LiIn₅As₄S₂ in R3m, no. 160 by ML-r2SCAN -> bulk modulus 48 GPa
a-Ge₃₉Se₃₄Si₂₇ by ML-r2SCAN+rVV10 (remark: a learned potential made the glass) -> Young's modulus of elasticity 52 GPa
In₈Ga₁₆AsN₂₃ in Pm, no. 6, (1 1 0) slab by ML-r2SCAN -> surface energy per unit area 1.5 J m-2
a-Al₂O₃–ZrO₂–SrO–CaO (29 mol% Al₂O₃, 50.3 mol% ZrO₂, 16.8 mol% SrO, 3.9 mol% CaO) by ML-r2SCAN+rVV10 (remark: a learned potential made the glass) -> mass density (ρ) 4.3 g/cm^3
Pt₂Ga₃ deposited on Si(001), with Li segregated at the interface by ML-r2SCAN with HSE06 band edges (remark: this method failed a lab check) -> n-type barrier height 0.6 eV
Zr₂Ti₂N₃ in C2/m, no. 12, neutral N vacancy defect (VN), N-rich conditions by ML-r2SCAN -> ΔE_f 4.0 eV
a-Al₂O₃–La₂O₃–SiO₂ (36.8 mol% Al₂O₃, 34.2 mol% La₂O₃, 29.1 mol% SiO₂) by ML-r2SCAN (remark: a learned potential made the glass) -> estimated band gap including tail states 4.3 eV
Ca₃Pd₃Ga₈ in Immm, no. 71 by ML-r2SCAN -> intraband plasma frequency 3.8 eV
Fr₁₀Am₂IrPd₃O₂₀ in C2/m, no. 12 by ML-r2SCAN -> modulus of rigidity 16 GPa
Sc₄PdGa₃ in P4/mmm, no. 123 by ML-r2SCAN -> bulk modulus 92 GPa
C₁₁H₁₉NO in P1̄, no. 2 by ML-r2SCAN+rVV10 -> average electron effective mass 6 m0
Y₃Mg₂Os in Cmmm, no. 65 by ML-r2SCAN -> intraband plasma frequency 2.8 eV
amorphous Ge15As22S42Te21 by an ML model of a learned potential -> mass density (ρ) 3.7 g/cm^3
Zr₂Ta₇Mo₃C₁₁ in P4̄, no. 81 by ML-r2SCAN (remark: without LO-TO splitting) -> highest optical phonon frequency at Γ 727 cm-1
TaInTi₂ in I4/mmm, no. 139, (1 1 2) slab by ML-r2SCAN -> work function 4.4 eV
Tb₃NS₃ in Pnma, no. 62, (0 0 1) slab by ML-r2SCAN+rVV10 (remark: 4f levels left out) -> valence band maximum below the vacuum level 5.9 eV
a-Se₄₆In₃₀Ge₂₄ by ML-r2SCAN with HSE06's shift (remark: a learned potential made the glass; this method failed a lab check) -> estimated Tauc gap 0.6 eV
RuW gate electrode on a-HfO₂, interfacial oxygen 2 nm⁻² by ML-r2SCAN (remark: a learned potential made the glass) -> unrelaxed W_sep 2.8 J m-2
HfNb₅O₆ in P6̄2m, no. 189 by ML-r2SCAN -> resistivity ρ at 300 K 48 μΩ·cm
Zn₃NiCo₂Sc₃ in P6̄2m, no. 189 by ML-r2SCAN -> intraband plasma frequency 3.1 eV
crystalline TaWN₂ gate electrode on a-HfO₂, interfacial oxygen 7 nm⁻² by ML-r2SCAN (remark: a learned potential made the glass) -> unrelaxed W_sep 4.3 J m-2
V₃Rh deposited on Si(001), with B segregated at the interface by ML-r2SCAN with HSE06 band edges (remark: this method failed a lab check) -> n-type barrier height 0.5 eV
K₂Zr₃Si₂TeO₁₄ in Fm3̄m, no. 225 by ML-r2SCAN -> average electron effective mass 0.9 m0
TiCoSb(100) (F4̄3m) on Ca₂V₂O₇(001) (P1̄) by ML-r2SCAN+rVV10 (remark: this method failed a lab check) -> work of interfacial separation 1.3 J m-2